Rough figures, taken from calculations and perturbed at random

[approximate HSE06] diamond (C), complex of Mg at a C site and Sn at a C site: ε(+2/+1) − E_V = 0.4 eV